Ba8H8Br2N2OSTe [P-1]; ML-r²SCAN+rVV10; effective mass of holes: 5.4 m₀
a-AlLaO3 deposited on InGaAs2; ML-r²SCAN with hybrid band edges (remark: a learned potential made the glass; this method failed a lab check); conduction band offset of AlLaO3 with respect to InGaAs2: 3.02 eV
Zr impurity in Co at T = 800 K; ML-r2SCAN; segregation free energy at grain boundaries (ΔF_seg): -0.97 eV
Hg3Na [P63/mmc]; ML-r2SCAN; plasma frequency: 5.88 eV
interface of In0.125Al0.875As0.375P0.625 with AlxGa1−xAs (x = 0.3125), coherently strained to (110)-oriented GaAs; ML-HSE06 with spin–orbit coupling (remark: this method failed a lab check); conduction band offset of Al0.3125Ga0.6875As with respect to In0.125Al0.875As0.375P0.625: 0.24 eV
Hg2AgRb2AsS6 [P-1]; ML-r²SCAN+rVV10; E_f: -0.54 eV per atom
InAsS4 [I-4], point defect Mo(As); ML-DD-RSH-CAM (remark: further charges may be stable); transition level ε(0/1+) measured from the VBM: 1.43 eV
Fd-3m CoAl2O4(100) with a P42/mmc PtS(112) overlayer; ML-r²SCAN+rVV10 with HSE06 band edges; valence band offset of PtS with respect to CoAl2O4: 1.50 eV